Estimated by a model fitted to DFT

With ML-r2SCAN+rVV10, we obtain for hexagonal Ru(0001)/cubic NdCd(111) an ideal work of separation of 3.5 J/m2.